Surrogate-model predictions

Q: What does ML-estimated r2SCAN+rVV10 give for hexagonal Ta$_{2}$AlC(0001) covered by orthorhombic Pd$_{3}$S(111)?
A: The work of separation W$_{sep}$ is 4.6 J/m².

Q: What does ML-estimated r2SCAN+rVV10 give for orthorhombic Sc$_{2}$Se$_{3}$(001) covered by orthorhombic AuSn$_{4}$(110) (remark: this method failed a lab check: work of separation)?
A: The work of separation W$_{sep}$ is 0.6 J/m².

Task: estimate the ML-estimated r2SCAN+rVV10 result for K(110) deposited on tugarinovite-type MoO$_{2}$(010) (remark: this method has passed no lab check, and failed one on pairs that react).
Answer: work of separation W$_{sep}$ 1.4 J/m²

Q: What does ML-estimated r2SCAN+rVV10 give for tetragonal In(101) covered by tetragonal Sn(100)?
A: The work of separation W$_{sep}$ is 1 J/m².

Q: What does ML-estimated r2SCAN+rVV10 give for rhombohedral NaHF$_{2}$(11$\bar{2}$0) covered by hexagonal YSi$_{2}$(10$\bar{1}$1) (remark: this method failed a lab check: work of separation)?
A: The work of separation W$_{sep}$ is 0.7 J/m².

Task: estimate the ML-estimated r2SCAN+rVV10 result for cubic RuTe$_{2}$(111) covered by hexagonal Ti$_{3}$SiC$_{2}$(0001) (remark: this method failed a lab check: work of separation).
Answer: work of separation W$_{sep}$ 3.4 J/m²

Q: What does ML-estimated r2SCAN+rVV10 give for orthorhombic Cu$_{3}$Al(001) covered by monoclinic Pd$_{5}$B$_{2}$(100)?
A: The work of separation W$_{sep}$ is 3.2 J/m².

Q: What does ML-estimated r2SCAN+rVV10 give for P63/mmc Zr(10-10) on Fdd2 Sr3As4(010) (remark: this method failed a lab check: work of separation)?
A: The work of separation W$_{sep}$ is 2.4 J/m².